compound & theory & Schottky barrier height for electrons [eV] \\
\hline
iridium(111) on a matlockite-type lanthanum oxybromide (001) substrate & ML-r²SCAN+rVV10 with HSE06 band edges & 2.14 \\
strontium(111) on a matlockite-type lanthanum oxychloride (001) substrate & ML-r²SCAN+rVV10 with HSE06 band edges & 0.48 \\
CoAl(110) on Hf-ended SrHfO3(101) (orthorhombic perovskite structure) & ML-r²SCAN+rVV10 with HSE06 band edges & 2.63 \\
CuZn(110) on an A-type sesquioxide-type lanthanum oxide (0001) substrate & ML-r²SCAN+rVV10 with HSE06 band edges & 2.38 \\